Surrogate-model predictions

c-Si, nearest-neighbor pair of interstitial Si and a N interstitial; estimated HSE06; binding energy for N_i(-1) + Si_i(0) → N_i–Si_i(-1) 2.8 eV
β-Ga2O3, N interstitial beside Al on the Ga site; ML-HSE06; complex binding energy, Al_Ga(0) + N_i(+2) + h⁺ → Al_Ga–N_i(+3) 0.03 eV